The following values are all machine-learning estimates of the named functional's results, rather than calculations or measurements. Some random noise has been added.

In the ML-predicted DFT (r2SCAN) description of Cu3Au(111)/rutile-structured titanium dioxide (110) with 1.3e15 S atoms per square centimetre between film and substrate (remark: not checked against measurements), the interfacial work of separation is 0.15 J m⁻².
ML-predicted r2SCAN+rVV10 work of separation (relaxed, with the impurity staying on whichever surface gives the lower energy) for α-cristobalite-structured silica(101) coated with rhodium(111), with N at a coverage of 1/3 ML at the boundary (remark: this method failed a lab check: a work of adhesion's change between two substrates): 0.4 J m⁻².
The relaxed adhesion energy (work per area to split the interface, minimized over which surface keeps the impurity) that ML-predicted DFT (r2SCAN) assigns to an overlayer of ruthenium(0001) on B-terminated zirconium diboride (0001) with B at a coverage of 0.62 ML at the buried interface (remark: not checked against measurements) is 3.40 J m⁻².
ML-predicted DFT (r2SCAN) segregation energy (best interface site versus semiconductor bulk, negative values favour pile-up) for Zn occupying one Si site at the SiGe(001) face beneath a layer of pentatantalum trisilicide (relaxed from COD 1528331) (remark: an idealized interface): about -1.1 eV.
The value we adopt for the ML-predicted DFT (r2SCAN) relaxed separation work (lower of the values for leaving the impurity on the film or on the substrate) of an interface holding 4.4e14 atoms/cm² of H between CuZn(110) and strontium orthotitanate (001) (remark: not checked against measurements) is about 0.6 J m⁻².
As for the Cu–Sb complex (Cu(i)–Sb(Ge)) in diamond-cubic Ge, the association energy for neutral defects (energy released on pairing) with ML-predicted hybrid DFT (HSE06) comes out at 0.4 eV.
The entry for a vacancy of Cd next to Cr on Cd's site in zinc-blende CdTe (F-43m) records the ML-predicted hybrid DFT (HSE06) complex binding energy (positive if bound) for neutral pair from neutral constituents as about 1.7 eV.
For substitutional Te on the Si site at the junction of aluminum and silicon(110) (remark: an idealized interface), the segregation energy (negative when the best interface site is more stable than a site inside the semiconductor) at the ML-predicted DFT (r2SCAN) level of theory is about -2.84 eV.
We report the ML-predicted DFT (r2SCAN) best-site segregation energy (interface minus semiconductor interior) for a single vanadium interstitial located at the SiGe3(001)/a-Y0.8Ta0.2O1.7 boundary (remark: an idealized interface; a learned potential made the glass) as -2.06 eV.
With ML-predicted r2SCAN+rVV10, the relaxed work of separation for tin(100) bonded to molybdenum diboride (10-14) with 1.4e15 atoms/cm² of Ti in between (remark: this method has passed no lab check, and failed one on pairs that react) is about 3.2 J m⁻².
Here the E$_{bind}$ (positive means attraction) for neutral pair from neutral constituents for a pair made of interstitial Ti and Sb incorporated on the Al sublattice in wurtzite AlN (P6$_{3}$mc) is given by ML-predicted hybrid DFT (HSE06) as about 0.3 eV.
